Crystal & Theory & Remark & Unrelaxed work of separation [J/m²] \\
\hline
crystalline WZrN$_2$/a-Al$_2$O$_3$, with 4.5 O/nm² at the interface & ML-r2SCAN meta-GGA & a learned potential made the glass & 4.06 \\
crystalline Ta3MnN4 on amorphous HfO2 with 2 O/nm² between them & ML-r2SCAN meta-GGA & a learned potential made the glass & 2.70 \\
Al$_3$Mn/a-HfSiO$_4$ & ML-r2SCAN meta-GGA & a learned potential made the glass & 0.99 \\
CaV on amorphous ZrO2 & ML-r2SCAN meta-GGA & a learned potential made the glass & 3.38 \\
Tl$_3$Nb/a-ZrO$_2$, with 4.5 O/nm² at the interface & ML-r2SCAN meta-GGA & a learned potential made the glass & 2.20 \\
crystalline Ni$_3$Al/a-HfSiO$_4$, with 4.5 O/nm² at the interface & ML-r2SCAN meta-GGA & a learned potential made the glass & 1.84 \\
crystalline Nb$_3$ZrN$_4$/a-ZrO$_2$ & ML-r2SCAN meta-GGA & a learned potential made the glass & 2.32 \\
W$_3$Ta/a-ZrO$_2$, with 4.5 O/nm² at the interface & ML-r2SCAN meta-GGA & a learned potential made the glass & 3.57 \\
Be$_3$Sn/a-ZrO$_2$, with 7 O/nm² at the interface & ML-r2SCAN meta-GGA & a learned potential made the glass & 3.79 \\
CrCa on amorphous SiO2 & ML-r2SCAN meta-GGA & a learned potential made the glass & 2.66 \\
Be$_3$Tl/a-SiO$_2$ & ML-r2SCAN meta-GGA & a learned potential made the glass & 0.78 \\
HfTi on amorphous ZrO2 & ML-r2SCAN meta-GGA & a learned potential made the glass & 4.67 \\
BaMg on amorphous HfO2 & ML-r2SCAN meta-GGA & a learned potential made the glass & 2.26 \\
crystalline TaWC2 on amorphous HfO2 & ML-r2SCAN meta-GGA & a learned potential made the glass & 1.84 \\
crystalline Tl$_3$Mo/a-Al$_2$O$_3$ & ML-r2SCAN meta-GGA & a learned potential made the glass & 0.47 \\
Sr$_3$Cd/a-Al$_2$O$_3$ & ML-r2SCAN meta-GGA & a learned potential made the glass & 2.45 \\